Within ML-DFT (r2SCAN), a crystalline AlHf electrode on amorphous HfSiO4 (remark: a learned potential made the glass) is found to have a unrelaxed work of separation of 2.33 J/m².
a Tc3Ti electrode on amorphous HfO2 was studied in ML-DFT (r2SCAN) (remark: a learned potential made the glass), where its unrelaxed work of separation equals 3.01 J/m².
Within ML-DFT (r2SCAN), a crystalline AlRu electrode on amorphous Al2O3, with 7 interfacial O atoms per nm² (remark: a learned potential made the glass) is found to have a unrelaxed work of separation of 2.35 J/m².
Within ML-DFT (r2SCAN), a largely disordered AgCu electrode on amorphous Al2O3 (remark: a learned potential made the glass) is found to have a unrelaxed work of separation of 0.76 J/m².